Surrogate-model predictions

Crystal	Functional	Remark	Work of separation [J/m²]
R-3m As(0001) on P42/mnm TaO2(100)	surrogate r²SCAN+rVV10	-	0.28
BaPbO<sub>3</sub>(100) grown on ScBO<sub>3</sub>(10-11)	surrogate r²SCAN+rVV10	-	1.15
SrPd<sub>2</sub>(111) grown on trigonal SiO<sub>2</sub>(10-10)	surrogate r²SCAN+rVV10	this method failed a lab check: work of separation	2.61
VNi<sub>3</sub>(101) grown on WB(001)	surrogate r²SCAN+rVV10	-	5.26
Si(111) grown on BeS(110)	surrogate r²SCAN+rVV10	-	0.98
Im-3m Li(100) on P6222 TaGe2(0001)	surrogate r²SCAN+rVV10	-	1.94
molybdenum disilicide-type MoSi<sub>2</sub>(001)/Na(110) interface	surrogate r²SCAN+rVV10	this method has passed no lab check, and failed one on pairs that react	1.45
ZrGe<sub>2</sub>(010) grown on B<sub>6</sub>P(10-11)	surrogate r²SCAN+rVV10	this method failed a lab check: work of separation	3.02
AlB<sub>2</sub>(10-11) grown on CuBS<sub>2</sub>(101)	surrogate r²SCAN+rVV10	this method failed a lab check: work of separation	1.5
LaZn<sub>5</sub>(10-10) grown on Sb(01-15)	surrogate r²SCAN+rVV10	-	1.61
Ti<sub>4</sub>O<sub>5</sub>(100) grown on Ni<sub>2</sub>Ge(100)	surrogate r²SCAN+rVV10	-	2.69
cubic BN(100) grown on KLaO<sub>2</sub>(10-14)	surrogate r²SCAN+rVV10	-	3.34
Ni<sub>3</sub>S<sub>2</sub>(10-11) grown on orthorhombic BaTiO<sub>3</sub>(100)	surrogate r²SCAN+rVV10	this method failed a lab check: work of separation	1.25
Ti<sub>2</sub>AlC(0001) grown on HfIr<sub>3</sub>(100)	surrogate r²SCAN+rVV10	-	6.25
AlSb(100) grown on ZnGa<sub>2</sub>O<sub>4</sub>(100)	surrogate r²SCAN+rVV10	-	2.45
Fm-3m Co2FeAl(110) on Pnma TiB(101)	surrogate r²SCAN+rVV10	-	4.02